Output of a DFT surrogate

| Compound | Symmetry | Method | Remark | Result |
|---|---|---|---|---|
| Ga₆Si₂Te₁₅ | C2 | ML-r2SCAN+rVV10 | - | rigidity modulus 15.5 GPa |
| amorphous 84Ta₂O₅·16Nb₂O₅ | - | ML-r2SCAN with HSE06's shift | a learned potential made the glass; this method failed a lab check | estimated Tauc band gap 4.47 eV |